Rough figures, taken from calculations and perturbed at random.

The approximate r2SCAN meta-GGA functional places the dopant energy in bulk In0.5Ga0.5P relative to bulk GaAs for aluminum substituted for gallium or indium at the interface between In0.5Ga0.5P and the GaAs(001) substrate (1.56×10¹⁴ cm⁻²) at about -0.11 eV.
For As for Si in plane 3 (site 3, with 4 Si as neighbours) at a contact of amorphous Co0.50Si0.50 on Si, sample 2, approximate r²SCAN (VASP, relaxed, force limit: 0.01) gives the impurity segregation energy from the bulk as -0.5 eV.
In this work, the trap level E_t − E_v (+2/+1) for Fe_Al in α-Al2O3 (R-3c) at the approximate PBE0 level is 0.88 eV.
Entry for diffusion of the Ru_Ti-V_Ti complex in hcp Ti (P6_3/mmc): approximate r2SCAN meta-GGA formation energy of a vacancy = 2.28 eV.
The predicted impurity-vacancy binding energy (positive for attraction) for diffusion of the Ta_Ir-V_Ir complex in fcc Ir (Fm-3m), using approximate r2SCAN meta-GGA, is about -0.11 eV.
The approximate HSE06 hybrid DFT functional places the relative energy of an interstitial in bulk silicon (main interface site as zero) for an interstitial bromine impurity at the film-substrate interface of Si0.5Ge0.5 on Si(111) (1.95×10¹⁴ cm⁻²) (remark: another sort of site lies lower; the alloy is an ordered stand-in) at 0.25 eV.
When I in Cu at 800 K is treated with approximate r2SCAN meta-GGA, the solute segregation energy at the strongest trapping site is -1.45 eV.
[approximate HSE06 hybrid DFT] The pair binding energy (neutral pair from neutral constituents, positive means attraction) for As on Te's site next to a vacancy of Te in zinc-blende CdTe (F-43m) is 1.18 eV.
